Machine-learning estimates, not calculations

1. cubic Ge(110) with a hexagonal Mo2GaC(0001) overlayer: ML-predicted r2SCAN+rVV10 (remark: this method failed a lab check: work of separation) work of separation 3.67 J/m²
2. P-3m1 Ge2Sb2Te5(0001) on R-3m KNdS2(0001): ML-predicted r2SCAN+rVV10 work of separation 0.27 J/m²
3. P63/mmc NiSb(10-10) on I-42m Zr3GeO8(001): ML-predicted r2SCAN+rVV10 (remark: this method failed a lab check: work of separation) work of separation 0.42 J/m²
4. rhombohedral Sr3V2O8(0001) with a tetragonal Ta2Ni(110) overlayer: ML-predicted r2SCAN+rVV10 (remark: this method failed a lab check: work of separation) work of separation 1.62 J/m²
5. I4/mmm ZrH2(101) on P42/mnm TaO2(100): ML-predicted r2SCAN+rVV10 work of separation 1.68 J/m²
6. Fd-3m ZrW2(111) on F-43m InSb(111)A: ML-predicted r2SCAN+rVV10 (remark: this method failed a lab check: work of separation) work of separation 3.21 J/m²
7. hexagonal Hf5Al3N(10-10) with an orthorhombic SrRuO3(010) overlayer: ML-predicted r2SCAN+rVV10 work of separation 4.23 J/m²
8. cubic SnF3(100) with a cubic LaPd3(100) overlayer: ML-predicted r2SCAN+rVV10 (remark: this method failed a lab check: work of separation) work of separation 2.8 J/m²
9. TiSi2(010) (Fddd) with a monoclinic MoO2(10-1) overlayer: ML-predicted r2SCAN+rVV10 work of separation 2.17 J/m²
10. Li(110)–β-NaFeO2-structured LiGaO2(010) interface: ML-predicted r2SCAN+rVV10 (remark: this method failed a lab check: a work of adhesion's change between two substrates) work of separation 2.02 J/m²
11. trigonal BaZnO2(01-12) with a tetragonal BaNb7O9(001) overlayer: ML-predicted r2SCAN+rVV10 (remark: this method failed a lab check: work of separation) work of separation 1.5 J/m²
12. Pd(001)–bixbyite-structured Sc2O3(110) interface: ML-predicted r2SCAN+rVV10 (remark: this method failed a lab check: a work of adhesion's change between two substrates) work of separation 1.34 J/m²
13. Fm-3m PbSe(100) on F-43m SiC(110): ML-predicted r2SCAN+rVV10 work of separation 1.6 J/m²
14. Pm-3m MgAu(111) on P63/mmc Sm(0001): ML-predicted r2SCAN+rVV10 work of separation 2.41 J/m²
15. I4/m Ga2Te5(100) on P-3m1 AgScSe2(0001): ML-predicted r2SCAN+rVV10 work of separation 0.65 J/m²
16. Ti(0001)–fluorite-structured CoSi2(110) interface: ML-predicted r2SCAN+rVV10 (remark: this method has passed no lab check, and failed one on pairs that react) work of separation 4.61 J/m²